Surrogate-model predictions

estimated r2SCAN+rVV10 gives a film of PdHg(110) [P4/mmm] on Ca(100) [Fm-3m] a work of separation per unit area of 1.91 J m⁻².

estimated r2SCAN+rVV10 predicts that a film of RhSi(111) [P2<sub>1</sub>3] on Bi<sub>2</sub>O<sub>2</sub>Te(112) [I4/mmm] (remark: this method failed a lab check: work of separation) has a work of separation per unit area of 1.68 J m⁻².

estimated r2SCAN+rVV10 predicts that Pm-3m LaPd3(111) on Pm-3m YZn(111) has a work of separation per unit area of 2.55 J m⁻².

estimated r2SCAN+rVV10 gives a film of PdHg(101) [P4/mmm] on BaF<sub>2</sub>(110) [Fm-3m] (remark: this method failed a lab check: work of separation) a work of separation per unit area of 0.33 J m⁻².

estimated r2SCAN+rVV10 predicts that a film of CoPt(101) [P4/mmm] on Fe<sub>3</sub>Al<sub>2</sub>Si<sub>4</sub>(001) [Cmcm] has a work of separation per unit area of 3.98 J m⁻².

estimated r2SCAN+rVV10 predicts that the tungsten carbide-type MoC(10−11)–TiN(001) interface (remark: this method has passed no lab check, and failed one on pairs that react) has an interface separation energy of 2.37 J m⁻².

estimated r2SCAN+rVV10 gives a film of ZnSb(100) [Pbca] on Bi<sub>2</sub>O<sub>3</sub>(10-1) [P2<sub>1</sub>/c] a work of separation per unit area of 0.42 J m⁻².

estimated r2SCAN+rVV10 gives a film of YZn(100) [Pm-3m] on Tm(10-11) [P6<sub>3</sub>/mmc] a work of separation per unit area of 2.59 J m⁻².

estimated r2SCAN+rVV10 gives a film of HfSi<sub>2</sub>(010) [Cmcm] on NbO(100) [Pm-3m] a work of separation per unit area of 3.91 J m⁻².

estimated r2SCAN+rVV10 predicts that a film of PrH<sub>2</sub>(110) [Fm-3m] on Cu<sub>2</sub>SiSe<sub>3</sub>(010) [Cc] (remark: this method failed a lab check: work of separation) has a work of separation per unit area of 1.69 J m⁻².

estimated r2SCAN+rVV10 predicts that a film of YRh<sub>2</sub>(100) [Fd-3m] on Ti<sub>5</sub>Si<sub>3</sub>(0001) [P6<sub>3</sub>/mcm] has a work of separation per unit area of 4.37 J m⁻².

estimated r2SCAN+rVV10 gives a film of Al(110) [Fm-3m] on Zn(0001) [P6<sub>3</sub>/mmc] a work of separation per unit area of 1.36 J m⁻².